{"formula": "hexagonal Au2Pd27NbSc6Ba3", "sg": "P6_3mc", "xc": "ML-r²SCAN", "largest phonon frequency in the Brillouin zone [cm⁻¹]": 247}